Machine-learning estimates, not calculations

| crystal | method | remark | work of separation (WoS) [J/m^2] |
|---|---|---|---|
| orthorhombic V3B4(110) on top of cubic MgPd(111) | ML-r2SCAN+rVV10 | - | 3.06 |
| rhombohedral Sb2TeSe2(0001) on top of trigonal Pr2O2S(0001) | ML-r2SCAN+rVV10 | - | 0.47 |
| Im-3m Mo(100) on I4/m Nb5Se4(110) | ML-r2SCAN+rVV10 | - | 2.6 |
| monoclinic Pd5B2(100) on top of cubic MgAl2O4(111) | ML-r2SCAN+rVV10 | this method failed a lab check: work of separation | 2.35 |
| orthorhombic KAs(001) on top of hexagonal MoTe2(0001) | ML-r2SCAN+rVV10 | - | 0.36 |
| orthorhombic Cu3Sn(001) on top of cubic BaZrO3(100) | ML-r2SCAN+rVV10 | this method failed a lab check: work of separation | 0.94 |
| hexagonal TaSi2(10-11) on top of rhombohedral SmSI(0001) | ML-r2SCAN+rVV10 | this method failed a lab check: work of separation | 0.44 |
| hexagonal Pr(0001) on top of tetragonal W5Si3(110) | ML-r2SCAN+rVV10 | - | 3.21 |